Approximate values from a learned model for real and hypothetical materials:

P63/mmc Ti(0001) on P-3m1 CaMg2As2(0001) was studied in ML-r2SCAN+rVV10 with HSE06 band edges (remark: this method failed a lab check), where its Schottky barrier Φn equals 0.4 eV.